Values estimated by a neural network (not simulated directly).

When BaSrCrSnO6 in F-43m is calculated with ML-r2SCAN+U, the Debye temperature of the mean phonon frequency is 589 K. We ran ML-r2SCAN+U on Ca3Lu3HgB3O13 in P21 and found that its Debye temperature of the mean phonon frequency is 817 K. We ran ML-r2SCAN+rVV10 on monoclinic NiMnSbS3 in P21/m, No. 11 and found that its Debye temperature of the mean phonon frequency is 370 K. When CuCdMnSnSe4 in I-4 is calculated with ML-r2SCAN+rVV10, the Debye temperature of the mean phonon frequency is 239 K. When Na2SeO4 in Cmcm is calculated with ML-DFT (r2SCAN), the Debye temperature of the mean phonon frequency is 660 K. We ran ML-r2SCAN+rVV10 on cubic BaI2 in Fm-3m, No. 225 and found that its Debye temperature of the mean phonon frequency is 134 K. When SrV2O4 in Fddd is calculated with ML-r2SCAN+U, the Debye temperature of the mean phonon frequency is 668 K. When orthorhombic CaPb2O5 in Pbam, No. 55 is calculated with ML-DFT (r2SCAN), the Debye temperature of the mean phonon frequency is 572 K.